{"formula": "cubic In2Lu6Ge(331)", "sg": "Fm-3m, #225", "xc": "ML-r²SCAN", "WF [eV]": 3.5}